Calculated results with some random noise added

## C (Fd-3m), S_C + V_C complex in charge state 0, diamond-cubic
approximate r2SCAN results
remark: The program warned of excitonic_instability at the lowest form or on the highest hop, so an electronic state may not be the lowest
long-range migration barrier (in all three dimensions): 8.19 eV

## WSe2 (P63/mmc), As migration by the interstitial mechanism, bulk 2H, charge +1, unpaired electrons: 2
approximate r2SCAN results
remark: r2SCAN's barrier changed by -0.17 eV from the smaller supercell to the larger, so it may not be converged in the cell's size
diffusion barrier (within the (0 0 1) plane): 0.41 eV